According to ML-r²SCAN with hybrid band edges, the GaN–a-Sc0.7B0.3S0.91N0.39 interface (remark: a learned potential made the glass; this method failed a lab check) has a conduction band offset (Sc0.7B0.3S0.91N0.39 relative to GaN) of 1.23 eV. At the ML-r²SCAN with hybrid band edges level, the 1L MoS2–a-Zn0.6Hf0.4S1.4 interface (remark: a learned potential made the glass; this method failed a lab check) shows a conduction band offset (Zn0.6Hf0.4S1.4 relative to MoS2) of 1.53 eV. According to ML-r²SCAN with hybrid band edges, the 4H-SiC–a-Ta0.8Hf0.2O2.4 interface (remark: a learned potential made the glass; this method failed a lab check) has a conduction band offset (Ta0.8Hf0.2O2.4 relative to 4H-SiC) of 0.41 eV. According to ML-r²SCAN with hybrid band edges, the GaN–a-Nb0.6Ti0.4O2.3 interface (remark: a learned potential made the glass; this method failed a lab check) has a conduction band offset (Nb0.6Ti0.4O2.3 relative to GaN) of 0.73 eV. At the ML-r²SCAN with hybrid band edges level, the InSb–a-Sm0.5Si0.5O1.07N0.46 interface (remark: a learned potential made the glass; this method failed a lab check; 4f levels left out) shows a conduction band offset (Sm0.5Si0.5O1.07N0.46 relative to InSb) of 3.26 eV. At the ML-r²SCAN with hybrid band edges level, the Ga2AsSb–a-HfTiO4 interface (remark: a learned potential made the glass; this method failed a lab check) shows a conduction band offset (HfTiO4 relative to Ga2AsSb) of 1.53 eV. At the ML-r²SCAN with hybrid band edges level, the GaN–a-SnO1.22N0.52 interface (remark: a learned potential made the glass; this method failed a lab check) shows a conduction band offset (Sn1O1.22N0.52 relative to GaN) of -0.75 eV. According to ML-r²SCAN with hybrid band edges, the 4H-SiC–a-Hf0.7P0.3O1.35N0.34 interface (remark: a learned potential made the glass; this method failed a lab check) has a conduction band offset (Hf0.7P0.3O1.35N0.34 relative to 4H-SiC) of 1.18 eV. At the ML-r²SCAN with hybrid band edges level, the SiGe3–a-Zr0.7N0.3O2.15 interface (remark: a learned potential made the glass; this method failed a lab check) shows a conduction band offset (Zr0.7N0.3O2.15 relative to SiGe3) of 1.42 eV. At the ML-r²SCAN with hybrid band edges level, amorphous Sc0.6Ge0.4O1.7 on monolayer MoS2 (remark: a learned potential made the glass; this method failed a lab check) shows a conduction band offset (Sc0.6Ge0.4O1.7 relative to MoS2) of 1.89 eV. According to ML-r²SCAN with hybrid band edges, the 4H-SiC–a-ScSmO3 interface (remark: a learned potential made the glass; this method failed a lab check; 4f levels left out) has a conduction band offset (ScSmO3 relative to 4H-SiC) of 0.18 eV. At the ML-r²SCAN with hybrid band edges level, amorphous Dy1O1.09N0.27 on Si (remark: a learned potential made the glass; this method failed a lab check; 4f levels left out) shows a conduction band offset (Dy1O1.09N0.27 relative to Si) of 1.19 eV. At the ML-r²SCAN with hybrid band edges level, amorphous Ti0.8P0.2O2.1 on SiGe (remark: a learned potential made the glass; this method failed a lab check) shows a conduction band offset (Ti0.8P0.2O2.1 relative to SiGe) of 0.75 eV. According to ML-r²SCAN with hybrid band edges, amorphous Ga0.9Ta0.1O1.6 on Ge (remark: a learned potential made the glass; this method failed a lab check) has a conduction band offset (Ga0.9Ta0.1O1.6 relative to Ge) of 0.67 eV. According to ML-r²SCAN with hybrid band edges, the InGaAs2–a-Hf0.9Mg0.1O1.9 interface (remark: a learned potential made the glass; this method failed a lab check) has a conduction band offset (Hf0.9Mg0.1O1.9 relative to InGaAs2) of 2.92 eV. According to ML-r²SCAN with hybrid band edges, amorphous Ga2Sn2O7 on Ga2AsP (remark: a learned potential made the glass; this method failed a lab check) has a conduction band offset (Ga2Sn2O7 relative to Ga2AsP) of -1.25 eV. According to ML-r²SCAN with hybrid band edges, amorphous Nb0.9Al0.1O2.4 on GaAs (remark: a learned potential made the glass; this method failed a lab check) has a conduction band offset (Nb0.9Al0.1O2.4 relative to GaAs) of 0.58 eV. According to ML-r²SCAN with hybrid band edges, the 4H-SiC–a-La0.7Er0.3O0.6N0.6 interface (remark: a learned potential made the glass; this method failed a lab check; 4f levels left out) has a conduction band offset (La0.7Er0.3O0.6N0.6 relative to 4H-SiC) of -0.60 eV. According to ML-r²SCAN with hybrid band edges, the 1L MoSe2–a-Si0.8Lu0.2O1.63N0.18 interface (remark: a learned potential made the glass; this method failed a lab check) has a conduction band offset (Si0.8Lu0.2O1.63N0.18 relative to MoSe2) of 2.31 eV. According to ML-r²SCAN with hybrid band edges, the Ge–a-Sc0.9Ta0.1O1.37N0.15 interface (remark: a learned potential made the glass; this method failed a lab check) has a conduction band offset (Sc0.9Ta0.1O1.37N0.15 relative to Ge) of 2.32 eV. At the ML-r²SCAN with hybrid band edges level, the 4H-SiC–a-Sn0.6Si0.4O2 interface (remark: a learned potential made the glass; this method failed a lab check) shows a conduction band offset (Sn0.6Si0.4O2 relative to 4H-SiC) of -0.93 eV. At the ML-r²SCAN with hybrid band edges level, amorphous Be0.9Ti0.1O1.1 on Ge (remark: a learned potential made the glass; this method failed a lab check) shows a conduction band offset (Be0.9Ti0.1O1.1 relative to Ge) of 2.78 eV. According to ML-r²SCAN with hybrid band edges, the GaN–a-Ga0.6Hf0.4O1.7 interface (remark: a learned potential made the glass; this method failed a lab check) has a conduction band offset (Ga0.6Hf0.4O1.7 relative to GaN) of 1.11 eV. At the ML-r²SCAN with hybrid band edges level, the Ge–a-Tb0.8B0.2O1.5 interface (remark: a learned potential made the glass; this method failed a lab check; 4f levels left out) shows a conduction band offset (Tb0.8B0.2O1.5 relative to Ge) of 2.83 eV. At the ML-r²SCAN with hybrid band edges level, the In2AsP–a-Hf0.6Ti0.4O2 interface (remark: a learned potential made the glass; this method failed a lab check) shows a conduction band offset (Hf0.6Ti0.4O2 relative to In2AsP) of 2.19 eV. According to ML-r²SCAN with hybrid band edges, the 4H-SiC–a-Al0.5Hf0.5O1.07N0.46 interface (remark: a learned potential made the glass; this method failed a lab check) has a conduction band offset (Al0.5Hf0.5O1.07N0.46 relative to 4H-SiC) of 0.49 eV. According to ML-r²SCAN with hybrid band edges, amorphous Si0.6Er0.4O1.8 on Ge7Sn (remark: a learned potential made the glass; this method failed a lab check; 4f levels left out) has a conduction band offset (Si0.6Er0.4O1.8 relative to Ge7Sn) of 3.93 eV. According to ML-r²SCAN with hybrid band edges, amorphous P0.6Ti0.4O1.97N0.22 on 4H-SiC (remark: a learned potential made the glass; this method failed a lab check) has a conduction band offset (P0.6Ti0.4O1.97N0.22 relative to 4H-SiC) of 1.04 eV. According to ML-r²SCAN with hybrid band edges, amorphous Al0.5Zr0.5O1.27N0.32 on monolayer MoSe2 (remark: a learned potential made the glass; this method failed a lab check) has a conduction band offset (Al0.5Zr0.5O1.27N0.32 relative to MoSe2) of 1.44 eV. According to ML-r²SCAN with hybrid band edges, amorphous Hf0.9La0.1O1.95 on Si (remark: a learned potential made the glass; this method failed a lab check) has a conduction band offset (Hf0.9La0.1O1.95 relative to Si) of 1.59 eV. At the ML-r²SCAN with hybrid band edges level, the 4H-SiC–a-Lu0.9Sc0.1O1.5 interface (remark: a learned potential made the glass; this method failed a lab check) shows a conduction band offset (Lu0.9Sc0.1O1.5 relative to 4H-SiC) of 0.02 eV.